Crystal	Method	Remark	Formation energy [eV/atom]
amorphous Al62Mg16Th15Ta7 oxide	ML-r2SCAN	a learned potential made the glass	-3.1
a-Al36.1Mg4.9O59	ML-r2SCAN	a learned potential made the glass	-3.1
a-Si9.8Ti8.7Sr8.7Ta7.7O65	ML-r2SCAN	a learned potential made the glass	-3.1
amorphous Se59Mg41 oxynitride with 29% N	ML-r2SCAN	a learned potential made the glass	-1.6
a-SiAsTeSe (atomic ratio Si:As:Te:Se = 18:37:37:8)	ML-r2SCAN+D3	a learned potential made the glass	0.0
amorphous Sb14Ga11Te75	ML-r2SCAN+D3	a learned potential made the glass	0.0
a-Ge–Ti–Y–O–N (28.4 at.% Ge, 6.4 at.% Ti, 3 at.% Y, 37.9 at.% O and 24.2 at.% N)	ML-r2SCAN	a learned potential made the glass	-1.7
a-La15.6Si12.4Mg12O60.1	ML-r2SCAN	a learned potential made the glass	-3.3
a-SiTeSe (atomic ratio Si:Te:Se = 21:37:42)	ML-r2SCAN+D3	a learned potential made the glass	-0.2
a-GaGeTeS (atomic ratio Ga:Ge:Te:S = 24:27:30:19)	ML-r2SCAN+D3	a learned potential made the glass	-0.2
a-Ta19.8Ti7.9Y2.7O69.5	ML-r2SCAN	a learned potential made the glass	-2.9
amorphous Se72Al28 oxide	ML-r2SCAN	a learned potential made the glass	-1.9
a-GeSiSeS (atomic ratio Ge:Si:Se:S = 21:7:58:14)	ML-r2SCAN+D3	a learned potential made the glass	-0.2
amorphous Si83Ti13Y4 oxynitride with 31% N	ML-r2SCAN	a learned potential made the glass	-2.3
amorphous Si58Y30Ta12 oxide	ML-r2SCAN	a learned potential made the glass	-3.2
amorphous Al46Si43Ti6Y5 oxynitride with 39% N	ML-r2SCAN	a learned potential made the glass	-2.3
amorphous Al-Y-Si-O (cation ratio Al:Y:Si = 47:33:20)	ML-r2SCAN	a learned potential made the glass	-3.3
a-La17.8Al13.3Ta3.8Si3O62.1	ML-r2SCAN	a learned potential made the glass	-3.4
a-Y20.6Si14.3Ti1.8O63.2	ML-r2SCAN	a learned potential made the glass	-3.4
a-GeAsSeS (atomic ratio Ge:As:Se:S = 42:6:43:9)	ML-r2SCAN+D3	a learned potential made the glass	-0.1
a-Ti21Y8.1Ta4.7O66.1	ML-r2SCAN	a learned potential made the glass	-3.0
a-GeSiSe (atomic ratio Ge:Si:Se = 36:12:52)	ML-r2SCAN+D3	a learned potential made the glass	-0.2
amorphous Sb51Mg34Ti15 oxynitride with 20% N	ML-r2SCAN	a learned potential made the glass	-2.0
amorphous Si63Sc24Ga13 oxide	ML-r2SCAN	a learned potential made the glass	-3.0